Surrogate-model predictions

When cubic LaZn(100) with a hexagonal RhTe(10-10) overlayer is calculated with surrogate r2SCAN+rVV10, the ideal work of separation (W_sep) is 2.42 J/m².
When cubic Ta(110) with a hexagonal MnBi(10-10) overlayer is calculated with surrogate r2SCAN+rVV10, the ideal work of separation (W_sep) is 2.43 J/m².
We ran surrogate r2SCAN+rVV10 on orthorhombic Ca2Ge(100) with an orthorhombic SrCaGe(100) overlayer and found that its ideal work of separation (W_sep) is 1.53 J/m².
When rhombohedral RbTmO2(0001) with a cubic Al(111) overlayer is calculated with surrogate r2SCAN+rVV10 (remark: this method failed a lab check: work of separation), the ideal work of separation (W_sep) is 0.33 J/m².
We ran surrogate r2SCAN+rVV10 on Pm-3m ScPt(110) on I4/m Zr5Te4(110) and found that its ideal work of separation (W_sep) is 1.4 J/m².
We ran surrogate r2SCAN+rVV10 on W(111) [Im-3m] with a cubic BaMoO3(110) overlayer and found that its ideal work of separation (W_sep) is 2.34 J/m².
When orthorhombic Ag3Sn(100) with a cubic YMg(111) overlayer is calculated with surrogate r2SCAN+rVV10, the ideal work of separation (W_sep) is 2.34 J/m².
We ran surrogate r2SCAN+rVV10 on tetragonal Ba3TiS5(001) with a cubic KMgF3(100) overlayer and found that its ideal work of separation (W_sep) is 0.61 J/m².
We ran surrogate r2SCAN+rVV10 on cubic PrMg2(111) with a cubic HfW2(111) overlayer and found that its ideal work of separation (W_sep) is 3.44 J/m².
When tetragonal Mo5Ge3(110) with a hexagonal Hf(10-11) overlayer is calculated with surrogate r2SCAN+rVV10, the ideal work of separation (W_sep) is 4 J/m².
We ran surrogate r2SCAN+rVV10 on polar orthorhombic hafnia-structured ZrO2(210) with a Sr(001) overlayer (remark: this method failed a lab check: a work of adhesion's change between two substrates) and found that its separation work is 1.33 J/m².
When orthorhombic Ni2Ge(001) with a cubic Pt(111) overlayer is calculated with surrogate r2SCAN+rVV10, the ideal work of separation (W_sep) is 4.15 J/m².
We ran surrogate r2SCAN+rVV10 on tetragonal Mo2N(001) with a cubic ThP(100) overlayer and found that its ideal work of separation (W_sep) is 2.89 J/m².
When Fm-3m Au(100) on P-421c Pd4S(100) is calculated with surrogate r2SCAN+rVV10, the ideal work of separation (W_sep) is 2.85 J/m².
When cubic Co2MnSn(111) with a tetragonal ZrS(001) overlayer is calculated with surrogate r2SCAN+rVV10, the ideal work of separation (W_sep) is 2.19 J/m².
We ran surrogate r2SCAN+rVV10 on hexagonal LiNbO2(0001) with a hexagonal MoS2(0001) overlayer and found that its ideal work of separation (W_sep) is 0.68 J/m².